Within ML-r2SCAN meta-GGA, LiCdScP2 in P-4m2, tetragonal is found to have a r2SCAN electronic dielectric constant of 9.5.

HfZnCu3Pt3O9 in P222_1, orthorhombic was studied in ML-r2SCAN meta-GGA, where its r2SCAN electronic dielectric constant equals 7.82.

Within ML-HSE06 hybrid DFT, BaCaTe2 in R-3m is found to have an ε_∞ of 5.55.

C12H10Br4Hg2N4 in P-1 was studied in ML-HSE06 hybrid DFT, where its ε_∞ equals 3.37.